Surrogate-model predictions for materials that may not exist (not first-principles results)

Q: What does an ML model of a learned potential give for amorphous Se63La30Ti7 oxide?
A: The density is 4.38 g/cc.